Learned estimates of DFT results for known or invented materials.

With ML-r2SCAN, we obtain for orthorhombic Tm4Ni13C4 (Cmmm) a formation energy from the elements of -0.36 eV per atom.

Calculations on Mg9As8Se4 (C2) with ML-r2SCAN+rVV10 yield a formation energy from the elements of -0.81 eV per atom.